Estimated by a model fitted to DFT

Within surrogate HSE, S on N's site next to interstitial Mn in β-Si3N4 (space group P63/m) (remark: shallow levels aren't counted) is found to have a trap level Et − Ev (+/2+) of 2.23 eV.